Estimated by a model fitted to DFT

surrogate r2SCAN+rVV10 predicts that V(110) on BaF2(111) (fluorite structure) (remark: this method failed a lab check: a work of adhesion's change between two substrates) has an ideal work of separation of 0.84 J/m^2.